Estimates, from a fitted model

For each compound: ML-estimated melting point [K]; ML-estimated incompressibility [GPa]; ML-estimated thermal conductivity [W/(m K)]
YIn2 1468, 63, 16.1
Nb5O4 2161, 240, 21.8
AgEuCl4 801, 33, 0.83
Nd26Nb3Ru9Pb9 1260, 64, 1.52
Ho2Tm3In3B2O15 2026, 160, 3.00
ZrSiTi2 1951, 120, 16.5
YbSi2 (ytterbium disilicide) 1574, 80, 20.5
SrPt 1750, 65, 38.4
Hg3SnBr5 511, 16, 0.360
Zn2BH4I2NO3 760, 23, 1.26
K4Cu3F10 1019, 48, 2.28
Si7SbIr3 1651, 180, 9.3
CeTeCl 1556, 57, 1.24
KNaGdTaO5 1786, 80, 1.88
IO 456, 15, 2.23
Rb4HgBr6 730, 13, 0.450
Rh3F 1647, 210, 43.8
ZnI (zinc monoiodide) 717, 20, 2.59
InI11Te2 508, 10, 0.393
LaIn2 1544, 56, 8.8
Zr5C2 2301, 130, 15.4
Be13Zr (Fm-3c, no. 226) 1964, 130, 55
KLi3(H2N)4 588, 20, 2.61
Ba2Mg(BS2)6 1087, 30, 1.72
ScTa2BO8 2032, 230, 4.59
Hf2V 1813, 100, 12.8
Zn2Br 715, 29, 2.35
KMnH6C4N2F4 557, 20, 1.92
Ag12As4Se13 717, 26, 0.276
Cs3DyBr6 1075, 13, 0.489
CIO3 475, 19, 2.05
Co2Pt11 1715, 260, 42.4